Learned estimates of DFT results (not simulated directly):

LiScCl4 (space group P2/m) | ML-r²SCAN+rVV10 | estimated band gap 3.37 eV
Na₈OS₃ (space group I4/mmm, No. 139) | ML-SCAN | estimated band gap 2.71 eV
Tl₃Ir₂Ru₂Zr (space group Amm2, No. 38) | ML-r2SCAN | estimated band gap 0.00 eV
RuAu₂O₅ (space group P2₁/c, No. 14) | ML-r²SCAN+rVV10 | estimated band gap 0.00 eV
Ru₂Hf₇O₂Bi₈ (space group R3̄m, No. 166) | ML-r2SCAN | estimated band gap 0.00 eV
Mo6FeTi (space group Pm-3) | ML-r2SCAN | estimated band gap 0.00 eV
MoZrTe (space group P3m1, No. 156) | ML-r2SCAN | estimated band gap 0.00 eV
W₈GdC₉ (space group P1, No. 1) | ML-r2SCAN | estimated band gap 0.00 eV
La2Th3Te5As5 (space group R3m) | ML-r2SCAN | estimated band gap 0.19 eV
GaCrBa₆SiPoO₁₃ (space group Pnnm, No. 58) | ML-r2SCAN | estimated band gap 1.53 eV
CoCuS₂ (space group R3m, No. 160) | ML-r2SCAN | estimated band gap 0.00 eV
Ag₂LiCl₆ (space group P2₁/c, No. 14) | ML-r²SCAN+rVV10 | estimated band gap 0.00 eV